Surrogate-model predictions

When the cubic ThN(100)/fcc Al(110) interface is calculated with surrogate r2SCAN+rVV10, the interface separation energy is 1.82 J m⁻².

When the cubic TmAu(110)/half-Heusler LiZnN(110) interface is calculated with surrogate r2SCAN+rVV10 (remark: this method failed a lab check: work of separation), the interface separation energy is 2.66 J m⁻².